A fitted model's guesses for materials that may not exist (not simulated directly)

We ran ML-r2SCAN with hybrid band edges on a Zr<sub>0.7</sub>La<sub>0.3</sub>O<sub>1.85</sub>/4H-SiC gate stack (remark: a learned potential made the glass; this method failed a lab check) and found that its CBO (insulator − the semiconductor) is 0.33 eV.
When U<sub>2</sub>TiC<sub>2</sub> (space group Pm, #6) is calculated with ML-r2SCAN, the electrical resistivity at 300 K is 76 μΩ·cm.
We ran ML-r2SCAN on the (103) surface of BaSc2Ag4 (space group I4/mmm) and found that its work function φ is 2.96 eV.
When BL TiTe<sub>5</sub> is calculated with ML-r2SCAN+rVV10 (remark: this method failed a lab check), the W<sub>sep</sub> is 0.291 J/m².